| formula | symmetry | case | method | remark | result |
|---|---|---|---|---|---|
| C<sub>17</sub>H<sub>16</sub>BrNO<sub>3</sub>S | P-1, no. 2 | - | ML-r²SCAN+rVV10 | - | formation energy -0.14 eV per atom |
| PrFeB7 | P-3m1 | - | ML-DFT-r2SCAN | - | bulk modulus 195 GPa |
| K6Na5Mn4VH24 | Fmm2 | - | ML-DFT-HSE06 | - | electronic permittivity 3.25 |
| Al1 Nb1 O6 Pt1 | P2<sub>1</sub>2<sub>1</sub>2, no. 18 | - | ML-DFT-r2SCAN | - | hole mass 3.4 m_e |
| As7 Ni6 Rh2 Sb1 | P1, no. 1 | - | ML-DFT-r2SCAN | - | predicted band gap 0.00 eV |
| amorphous SiO<sub>2</sub>/HfO<sub>2</sub> stack with an oxide layer whose cations are 50% lithium and 50% rubidium | - | - | ML-DFT-r2SCAN | a learned potential made the glass; this method failed a lab check; the HfO2 is largely crystalline | threshold shift -1.609 V |
| Cs4Cd3Te7 | Cm | at 300 K | ML-r²SCAN+rVV10 | - | isotopically pure lattice thermal conductivity 0.323 W/(m K) |
| (1 0 0) ordered DyMg<sub>0.5</sub>Zn<sub>0.5</sub> surface | P2<sub>1</sub>/m, no. 11 | - | ML-DFT-r2SCAN | - | work function 3.19 eV |